{"compound": "Al1 Mg1 P1 S1", "space_group": "R3m, no. 160", "method": "ML-r2SCAN+rVV10, quasi-harmonic to first order", "mean linear thermal expansion coefficient at 300 K from r2SCAN [10⁻⁶/K]": 4.1}
{"compound": "As9 Cs3 P2", "space_group": "C2, no. 5", "method": "ML-r2SCAN+rVV10, quasi-harmonic to first order", "mean linear thermal expansion coefficient at 300 K from r2SCAN [10⁻⁶/K]": 23.8}
{"compound": "Ge10 Sb3 Sn3", "space_group": "P-62m, no. 189", "method": "ML-r2SCAN, quasi-harmonic to first order", "mean linear thermal expansion coefficient at 300 K from r2SCAN [10⁻⁶/K]": 9.1}
{"compound": "GaPd", "space_group": "Pm-3m", "method": "ML-r2SCAN, quasi-harmonic to first order", "mean linear thermal expansion coefficient at 300 K from r2SCAN [10⁻⁶/K]": 18.4}
{"compound": "B21 Nb3 Pr1 Ti3", "space_group": "P4/nbm, no. 125", "method": "ML-r2SCAN meta-GGA", "mean linear CTE at 300 K [10⁻⁶/K]": 5.6}
{"compound": "PtCoCr4S8", "space_group": "F-43m", "method": "ML-r2SCAN meta-GGA", "mean linear CTE at 300 K [10⁻⁶/K]": 7.9}
{"compound": "Pt1 Si1 Zr2", "space_group": "P2_1/m, no. 11", "method": "ML-r2SCAN, quasi-harmonic to first order", "mean linear thermal expansion coefficient at 300 K from r2SCAN [10⁻⁶/K]": 8.0}
{"compound": "Y2GaCu3", "space_group": "P4/nmm", "method": "ML-r2SCAN, quasi-harmonic to first order", "mean linear thermal expansion coefficient at 300 K from r2SCAN [10⁻⁶/K]": 14.6}
{"compound": "Al1 Bi3 S3 Te3", "space_group": "P6_3mc, no. 186", "method": "ML-r2SCAN+rVV10", "mean linear CTE at 300 K [10⁻⁶/K]": 13.3}
{"compound": "Mg7Ti2Mn2AgW4", "space_group": "P-42m", "method": "ML-r2SCAN, quasi-harmonic to first order", "mean linear thermal expansion coefficient at 300 K from r2SCAN [10⁻⁶/K]": 11.7}
{"compound": "Si9H40C9N8", "space_group": "P1, no. 1", "method": "ML-r2SCAN, quasi-harmonic to first order", "mean linear thermal expansion coefficient at 300 K from r2SCAN [10⁻⁶/K]": 24.6}
{"compound": "Fe3Co5", "space_group": "Amm2", "method": "ML-r2SCAN meta-GGA", "mean linear CTE at 300 K [10⁻⁶/K]": 9.6}